Surrogate-model predictions

| Compound | Theory | Remark | Result |
|---|---|---|---|
| barium triselenide (001) covered by ditantalum nitride (10-10) | ML-estimated r2SCAN+rVV10 | this method failed a lab check: work of separation | ideal work of separation (W_sep) 2.8 J m⁻² |
| germanium (100) covered by tantalum nitride (11-20) [P-62m] | ML-estimated r2SCAN+rVV10 | this method failed a lab check: work of separation | ideal work of separation (W_sep) 1.4 J m⁻² |
| NbIr3 (111) covered by Ti5Si4 (001) | ML-estimated r2SCAN+rVV10 | - | ideal work of separation (W_sep) 4.3 J m⁻² |
| Fm-3m Pd(110) on Pm-3m LaAlO3(110) | ML-estimated r2SCAN+rVV10 | this method failed a lab check: work of separation | ideal work of separation (W_sep) 1.6 J m⁻² |
| I-42d MgGeAs2(001) on P63/mmc AgAlO2(10-10) | ML-estimated r2SCAN+rVV10 | - | ideal work of separation (W_sep) 1.1 J m⁻² |
| hexagonal zinc sulfide (0001)A covered by thorium dioxide (111) | ML-estimated r2SCAN+rVV10 | - | ideal work of separation (W_sep) 0.2 J m⁻² |
| CaAg (010) covered by YGa2 (0001) | ML-estimated r2SCAN+rVV10 | - | ideal work of separation (W_sep) 1.9 J m⁻² |
| R-3m PtCoO2(11-20) on P-31c Ti6O(0001) | ML-estimated r2SCAN+rVV10 | - | ideal work of separation (W_sep) 5 J m⁻² |
| cadmium telluride (100) covered by Ba3In2O6 (001) | ML-estimated r2SCAN+rVV10 | - | ideal work of separation (W_sep) 0.5 J m⁻² |
| Im-3m Mo(110) on P21/m HfTe3(001) | ML-estimated r2SCAN+rVV10 | - | ideal work of separation (W_sep) 1.9 J m⁻² |
| tungsten carbide (10-10) covered by NbRh3 (110) | ML-estimated r2SCAN+rVV10 | - | ideal work of separation (W_sep) 4.8 J m⁻² |
| Sr(111) on MoN(10−11) (δ-MoN structure) | ML-estimated r2SCAN+rVV10 | this method has passed no lab check, and failed one on pairs that react | separation work 2.3 J m⁻² |
| ilmenite-type calcium stannate (0001) covered by cubic zirconia (111) | ML-estimated r2SCAN+rVV10 | - | ideal work of separation (W_sep) 0.6 J m⁻² |
| P-421c Pd4Se(100) on Pnma CaTiO3(001) | ML-estimated r2SCAN+rVV10 | this method failed a lab check: work of separation | ideal work of separation (W_sep) 1.2 J m⁻² |
| boron suboxide (10-11) covered by copper gallium telluride (110) | ML-estimated r2SCAN+rVV10 | - | ideal work of separation (W_sep) 1.7 J m⁻² |
| Ba3As14 (010) covered by Ba2ZnAs2 (010) | ML-estimated r2SCAN+rVV10 | - | ideal work of separation (W_sep) 0.4 J m⁻² |
| Fm-3m Au(110) on Fd-3m Y2Ti2O7(110) | ML-estimated r2SCAN+rVV10 | this method failed a lab check: work of separation | ideal work of separation (W_sep) 0.7 J m⁻² |
| Fd-3m ZrW2(111) on P63/mmc Os(0001) | ML-estimated r2SCAN+rVV10 | - | ideal work of separation (W_sep) 6.4 J m⁻² |
| P63/mmc PtSb(10-11) on Pnma Pt2Ge3(201) | ML-estimated r2SCAN+rVV10 | - | ideal work of separation (W_sep) 2 J m⁻² |
| SrMg2Sb2 (0001) covered by platinum disulfide (0001) | ML-estimated r2SCAN+rVV10 | - | ideal work of separation (W_sep) 0.5 J m⁻² |
| P4/mbm Nb3B2(111) on Imm2 Cu2GeTe3(010) | ML-estimated r2SCAN+rVV10 | - | ideal work of separation (W_sep) 2.5 J m⁻² |
| indium nitride (11-20) covered by Zr3Te (101) | ML-estimated r2SCAN+rVV10 | this method failed a lab check: work of separation | ideal work of separation (W_sep) 2.8 J m⁻² |
| P-4m2 CdZnTe2(100) [zincblende (110)] on F-43m SiGe(110) | ML-estimated r2SCAN+rVV10 | - | ideal work of separation (W_sep) 1.1 J m⁻² |
| Co2FeSi (111) covered by yttrium diboride (10-10) | ML-estimated r2SCAN+rVV10 | - | ideal work of separation (W_sep) 6.3 J m⁻² |
| niobium (111) covered by BaNbO3 (100) | ML-estimated r2SCAN+rVV10 | - | ideal work of separation (W_sep) 2.9 J m⁻² |
| strontium nitride iodide (0001) covered by cobalt aluminide (111) | ML-estimated r2SCAN+rVV10 | this method failed a lab check: work of separation | ideal work of separation (W_sep) 0.5 J m⁻² |
| Ta2Ni (101) covered by ditantalum silicide (101) | ML-estimated r2SCAN+rVV10 | - | ideal work of separation (W_sep) 6.6 J m⁻² |
| boron arsenide (111)B covered by Co2FeSi (111) | ML-estimated r2SCAN+rVV10 | this method failed a lab check: work of separation | ideal work of separation (W_sep) 3.1 J m⁻² |
| orthorhombic calcium stannate (100) covered by YMg (100) | ML-estimated r2SCAN+rVV10 | this method failed a lab check: work of separation | ideal work of separation (W_sep) 3.8 J m⁻² |
| rhenium (0001)/strontium fluoride (111) (fluorite structure) | ML-estimated r2SCAN+rVV10 | this method failed a lab check: a work of adhesion's change between two substrates | separation work 0.5 J m⁻² |
| gold (100) covered by NdCd (110) | ML-estimated r2SCAN+rVV10 | - | ideal work of separation (W_sep) 2.9 J m⁻² |
| C2/c BiVO4(11-1) on C2/c Nb2O5(001) | ML-estimated r2SCAN+rVV10 | - | ideal work of separation (W_sep) 0.9 J m⁻² |